Estimated by a model fitted to DFT

| compound | functional | remark | result |
|---|---|---|---|
| Mo₂N(001)/Pt(001) interface | ML-estimated r2SCAN+rVV10 | this method has passed no lab check, and failed one on pairs that react | work of separation (WoS) 4.2 J/m2 |
| RuB₂(110)/Cr(110) interface | ML-estimated r2SCAN+rVV10 | this method has passed no lab check, and failed one on pairs that react | work of separation (WoS) 4.81 J/m2 |
| film of Fm3̄m YSe(100) on Cmcm TiSi₂(010) | ML-estimated r2SCAN+rVV10 | - | work of interfacial separation 1.96 J/m2 |
| P4/nmm LaCuOS(102) on F-43m SiGe(110) | ML-estimated r2SCAN+rVV10 | - | work of interfacial separation 1.54 J/m2 |